{"compound": "hexagonal AlN(10-10)/orthorhombic ZnCl2(010) interface", "method": "ML-r²SCAN+rVV10 with HSE06 band edges", "valence offset (film less substrate) [eV]": 1.09}
{"compound": "cubic NaBr(100)/tetragonal BaSe3(100) interface", "method": "ML-r²SCAN+rVV10 with HSE06 band edges", "valence offset (film less substrate) [eV]": -1.56}
{"compound": "trigonal GeO2(10-10)/TiO2(101) [I41/amd] interface, fit 3", "method": "ML-r²SCAN+rVV10 with HSE06 band edges", "valence offset (film less substrate) [eV]": -0.75}
{"compound": "hexagonal Na3P(0001)/rhombohedral MoS2(0001) interface, fit 2", "method": "ML-r²SCAN+rVV10 with HSE06 band edges", "valence offset (film less substrate) [eV]": 0.77}
{"compound": "cubic CaTe(100)/orthorhombic ZrO2(110) interface, fit 3", "method": "ML-r²SCAN+rVV10 with HSE06 band edges", "valence offset (film less substrate) [eV]": 3.34}
{"compound": "tetragonal MgF2(110)/tetragonal Ca4Bi2O(001) interface, fit 2", "method": "ML-r²SCAN+rVV10 with HSE06 band edges", "valence offset (film less substrate) [eV]": -7.25}
{"compound": "Fm-3m LiCl(100) on F-43m BAs(110)", "method": "ML-r²SCAN+rVV10 with HSE06 band edges", "valence offset (film less substrate) [eV]": -2.91}
{"compound": "tetragonal MgH2(101)/cubic AlP(111)A interface, fit 2", "method": "ML-r²SCAN+rVV10 with HSE06 band edges", "valence offset (film less substrate) [eV]": -1.64}
{"compound": "SiC(111)A [F-43m]/orthorhombic SrCaGe(001) interface", "method": "ML-r²SCAN+rVV10 with HSE06 band edges", "valence offset (film less substrate) [eV]": -1.18}
{"compound": "rhombohedral NaErS2(10-14)/cubic TmNiSb(100) interface", "method": "ML-r²SCAN+rVV10 with HSE06 band edges", "remark": "4f levels left out", "valence offset (film less substrate) [eV]": -2.68}
{"compound": "P4/nmm ThOTe(001) on I4/mmm Ba2ZrO4(001)", "method": "ML-r²SCAN+rVV10 with HSE06 band edges", "valence offset (film less substrate) [eV]": 0.04}
{"compound": "hexagonal CdS(10-10)/tetragonal Cu2CdSnTe4(001) interface", "method": "ML-r²SCAN+rVV10 with HSE06 band edges", "valence offset (film less substrate) [eV]": -1.26}
{"compound": "trigonal La2O3(01-11)/rhombohedral NaErS2(10-11) interface, fit 3", "method": "ML-r²SCAN+rVV10 with HSE06 band edges", "remark": "4f levels left out", "valence offset (film less substrate) [eV]": -1.11}
{"compound": "orthorhombic CaCl2(110)/hexagonal BaAgSb(11-20) interface, fit 2", "method": "ML-r²SCAN+rVV10 with HSE06 band edges", "valence offset (film less substrate) [eV]": -4.70}
{"compound": "hexagonal MoSe2(0001)/cubic K2Se(110) interface, fit 2", "method": "ML-r²SCAN+rVV10 with HSE06 band edges", "valence offset (film less substrate) [eV]": -0.15}
{"compound": "Fm-3m NaI(100) on R-3m RbTmS2(10-14)", "method": "ML-r²SCAN+rVV10 with HSE06 band edges", "remark": "4f levels left out", "valence offset (film less substrate) [eV]": -0.56}